ZnSc2O4 [Fd-3m], Li on Zn's site / ML-DD-RSH-CAM (remark: further charges may be stable) / trap level Et − Ev (-1/0): 1.4 eV
single-layer SnSe2/Co(0001) interface / ML-r2SCAN+rVV10 / energy per unit area to separate the interface into unrelaxed slabs: 3.3 J/m^2
La3Ag4P4O2 [I4/mmm, #139] / ML-r2SCAN / B0: 87 GPa
Sn/BAs(110) interface / ML-r2SCAN with HSE06 band edges (remark: this method failed a lab check) / electron Schottky barrier: 1.5 eV
Cs3HgMn2Cl9 [R-3m, #166] / ML-r2SCAN+U+rVV10 / ΔHf: -1.8 eV/atom
TlPS3(010) surface [Cc, #9] / ML-r2SCAN / E_vac − E_VBM: 5.9 eV
Pa3Ti3Tc3Ge3B2 [C2/m, #12] / ML-PBEsol / B0: 170 GPa
GaVO4 [I41/a, #88], neutral Vac_V center, V-rich limit / ML-r2SCAN / E_form: 12.6 eV
BCrO4 [I41/amd, #141] / ML-r2SCAN+U / effective hole mass: 2.3 m_e
FeCu2(10-10) surface [P6/mmm, #191] / ML-RPBE / energy of hydrogen adsorption with the revised Perdew–Burke–Ernzerhof (RPBE) functional: -0.3 eV
Cm B4C(010)/C2/c BiVO4(010) interface / ML-r2SCAN+rVV10 with HSE06 band edges / valence band offset (B4C relative to BiVO4): 1.3 eV
PdCu [R-3m], (11-26) surface / ML-r2SCAN+rVV10 / workfunction: 4.9 eV
amorphous La61Ca39 oxynitride with 26% N / ML-r2SCAN with HSE06's shift (remark: a learned potential made the glass; this method failed a lab check) / estimated Tauc gap energy ET: 2.8 eV
KFeO2 [Cc], temperature: 300 / ML-r2SCAN / r2SCAN-BTE orientationally averaged lattice thermal conductivity at 300 K in the isotopically pure limit: 1.5 W m⁻¹ K⁻¹
AlZn6Ni6GeIr2(100) surface [Cm, #8] / ML-r2SCAN / workfunction: 4.6 eV
Ag(111)/Si-terminated La2SiO5(010) (X1 oxyorthosilicate structure) interface / ML-r2SCAN+rVV10 (remark: this method failed a lab check) / interfacial cleavage energy: 0.6 J/m^2